Predictions of a model fitted to DFT for known or invented materials (not calculations).

[ML-r2SCAN+rVV10, averaged at 300 K] CdMnRbOF5 (Pca21): average effective mass of holes = 7.9 m0
[ML-r2SCAN] Mg2NH (Fd-3m, No. 227) (remark: without LO-TO splitting): maximum zone-center phonon frequency (no LO-TO splitting) = 1067 cm⁻¹
[ML-r2SCAN+rVV10 with HSE06 band edges] Pt(001)–KMgF3(110) interface: Φ_Bn = 4.38 eV
[ML-HSE06 + SOC] junction between MgSTe (Te content 12.5%) and InGaP (In content 31.25%), coherently strained to (001)-oriented GaAs (remark: this method failed a lab check): CBO (In0.3125Ga0.6875P relative to MgS0.875Te0.125) = -0.30 eV
[ML-r2SCAN with HSE06's shift] melt-quenched amorphous Te52P40Sb8 (remark: a learned potential made the glass; this method failed a lab check): estimated Tauc gap = 0.57 eV
[ML-r2SCAN+rVV10] film of Ti3SiC2(0001) on MgF2(100) (remark: this method failed a lab check): separation work = 1.26 J/m2
[ML-r2SCAN] lanthanum silver magnesium selenide LaAgMgSe3 (P21/m, No. 11), (100) slab, from the bulk band edges: ionization potential (IP) = 5.63 eV
[ML-r2SCAN+rVV10] melt-quenched amorphous Al2O3-ZrO2 (molar ratio 68.1:31.9) (remark: a learned potential made the glass): formation energy E_f = -3.31 eV atom⁻¹
[ML-r2SCAN] a-Zr50Fe36Hf14 (remark: a learned potential made the glass; the modulus is about 15% above a fully relaxed glass's): Young's modulus = 75 GPa
[ML-r2SCAN] Er5Pd2Au (Pnma): heat of formation = -0.77 eV atom⁻¹
[ML-r2SCAN] Y4Ni18Au6CS5N4 (C2/m): heat of formation = -0.49 eV atom⁻¹
[ML-r2SCAN] Mg7H18RuRh2 (R-3c, No. 167) (remark: without LO-TO splitting): maximum zone-center phonon frequency (no LO-TO splitting) = 2136 cm⁻¹
[ML-r2SCAN] scandium zirconium oxide Sc2ZrO5 (Cmc21, No. 36): electron band mass = 1.96 m0
[ML-RPBE] thorium aluminum carbide ThAl4C4 (I4/m, No. 87), (001) slab: energy of hydrogen adsorption with the revised Perdew–Burke–Ernzerhof (RPBE) functional = -0.61 eV
[ML-r2SCAN] La2Zn4Si2O11 (Pna21, No. 33): electron band mass = 0.46 m0
[ML-r2SCAN] CoNiPtSi6 (Imm2): plasma energy ħω_p = 4.97 eV